Machine-learning estimates, not calculations

## m-HfO2, Sn_Hf substitution beside phosphorus substituting for oxygen
ML-estimated HSE06 results
binding energy (positive if they attract) (between neutral defects): 0.69 eV